Estimates for ideal, clean interfaces

orthorhombic Ag2SiO3(001) with a NaCl-type LiI(111) overlayer by surrogate r²SCAN+rVV10 => work of separation 1 J/m2
tetragonal NdOBr(001) with a face-centered cubic Th(100) overlayer by surrogate r²SCAN+rVV10 (remark: this method failed a lab check: work of separation) => work of separation 0.6 J/m2
Nb(110) coating on YAlO3(100) (orthorhombic perovskite structure) by surrogate r²SCAN+rVV10 (remark: this method failed a lab check: a work of adhesion's change between two substrates) => work of separation 1.9 J/m2
orthorhombic ScAlN2(100) [wurtzite (11-20)] with a rhombohedral Al6Ge5(10-11) overlayer by surrogate r²SCAN+rVV10 => work of separation 2.1 J/m2